crystal & symmetry & case & theory & diffusion energy barrier [eV] \\
\hline
InS3Sc & I41md, No. 109 & vacancy-mediated In self-diffusion, ion charge: 3, path: the easiest & ML-HSE06 on a learned potential's paths & 0.97 \\
calcium zirconate (CaZrO3) & Pnma, No. 62 & vacancy-mediated O self-diffusion, ion charge: -2, path: the easiest & ML-r2SCAN on a learned potential's paths & 0.63 \\
europium oxybromide (EuOBr) & P4/nmm, No. 129 & vacancy-mediated Br self-diffusion, path: the easiest & ML-r2SCAN+rVV10 on a learned potential's paths & 0.64 \\
Ac2Hf2O7 & Pnma, No. 62 & vacancy-mediated Ac self-diffusion, ion charge: 3, path: the easiest & ML-r2SCAN on a learned potential's paths & 3.14 \\
CoOsTa & P63/mmc, No. 194 & vacancy-mediated Co self-diffusion, path: the easiest & ML-r2SCAN on a learned potential's paths & 2.23 \\
BiSbTi & Fddd, No. 70 & vacancy-mediated Bi self-diffusion, path: the easiest & ML-r2SCAN on a learned potential's paths & 0.69 \\
Ag2Pd & Fm-3m, No. 225 & migration of the Ag interstitial, path: the easiest & ML-r2SCAN on a learned potential's paths & 0.21 \\
OSiSr3 & Pnma, No. 62 & migration of the Sr interstitial, ion charge: 2, path: the easiest & ML-HSE06 on a learned potential's paths & 0.16 \\
NbO4RbSr & P212121, No. 19 & migration of the Rb interstitial, ion charge: 2, path: the easiest & ML-r2SCAN on a learned potential's paths & 0.13 \\
S6TbV & Pm, No. 6 & migration of the S interstitial, path: the easiest & ML-r2SCAN+rVV10 on a learned potential's paths & 0.57 \\
AsO6Sb3 & R-3m, No. 166 & migration of the Sb interstitial, ion charge: 1, path: the easiest & ML-r2SCAN on a learned potential's paths & 0.69 \\
MnO4Sr2 & I41/acd, No. 142 & migration of the Sr interstitial, ion charge: 2, path: the easiest & ML-r2SCAN+U on a learned potential's paths & 1.00 \\